Approximate values: calculated results with some random noise added.

Here the segregation energy (from the interior of Si) for beryllium substituted for germanium or silicon at the interface of Ge grown on Si(110) (1.59×10¹⁴ per cm²) is given by approximate r2SCAN as -1.16 eV.
This section concerns aluminum substituted for germanium or silicon at the interface of Ge grown on Si(111) (1.95×10¹⁴ per cm²), whose segregation energy (from the interior of Ge) in approximate HSE06 is about 0.00 eV.
The entry for the Li interstitial at the interface between Si0.5Ge0.5 and the Si(001) substrate (0.84×10¹⁴ per cm²) (remark: the alloy is an ordered stand-in) records the approximate r2SCAN segregation energy (from the interior of Si0.5Ge0.5) as 0.00 eV.
Evaluating the segregation energy (from the interior of Ge) for Te in place of Ge or Si at the interface of Ge on Si0.25Ge0.75(001) (1.59×10¹⁴ per cm²) (remark: the alloy is an ordered stand-in) with approximate r2SCAN gives about -0.1 eV.
For F as an interstitial at the interface of Al0.25Ga0.75As on GaAs(001) (1.56×10¹⁴ per cm²), the segregation energy (from the interior of GaAs) at the approximate HSE06 level of theory is -0.59 eV.
The approximate HSE06 number for the segregation energy (from the interior of In0.25Ga0.75As) of carbon occupying the arsenic site at the boundary between the In0.25Ga0.75As layer and the underlying GaAs(001) (1.56×10¹⁴ per cm²) is about 0.0 eV.
The segregation energy (from the interior of Si0.75Ge0.25) for substitutional In on Ge or Si sites at the Si0.75Ge0.25/Si(110) interface (1.19×10¹⁴ per cm²) (remark: the alloy is an ordered stand-in), according to approximate HSE06, is 0.02 eV.
For a system consisting of substitutional Zn on Ge or Si sites at the Si0.5Ge0.5/Si(111) interface (0.65×10¹⁴ per cm²) (remark: the alloy is an ordered stand-in), the approximate r2SCAN segregation energy (from the interior of Si0.5Ge0.5) is about 0.1 eV.
For B substituting for Al, Ga or In at the In0.5Al0.5P/In0.5Ga0.5P(001) interface (0.78×10¹⁴ per cm²), the approximate r2SCAN segregation energy (from the interior of In0.5Al0.5P) is about -0.06 eV.
Applied to Cu as an interstitial at the interface of Ge on Si(110) (1.59×10¹⁴ per cm²) (remark: another sort of site lies lower), approximate HSE06 gives the segregation energy (from the interior of Ge) as about -0.2 eV.
Note that the approximate r2SCAN segregation energy (from the interior of Al0.25Ga0.75As) for the Fe-for-Al or Fe-for-Ga substitution at the heterointerface of Al0.25Ga0.75As on (001)-oriented GaAs (1.56×10¹⁴ per cm²) is -0.05 eV.
The approximate r2SCAN value of the segregation energy (from the interior of GaAs) for the Sn-for-Ga or Sn-for-In substitution at the heterointerface of In0.5Ga0.5P on (001)-oriented GaAs (0.78×10¹⁴ per cm²) is about -0.10 eV.
